Estimates from a network trained on simulations for known or invented materials

Calculations on BaBr2PdF6 (C2/m) with ML-DFT-HSE06 yield a predicted bandgap of 1.87 eV.
Calculations on perovskite NdScO3(101)/tetragonal Cu2S(102) with ML-r2SCAN+rVV10 (remark: this method failed a lab check) yield an interfacial work of separation of 1.22 J/m2.
With ML-r2SCAN+rVV10 with HSE06 band edges, we obtain for Ru(0001) on fluorite-structured ThO2(110) a Schottky barrier Φ_n of 3.11 eV.
Calculations on BiRhRuO6 (Pmn2_1, No. 31) with ML-r2SCAN+rVV10 yield a predicted bandgap of 0.00 eV.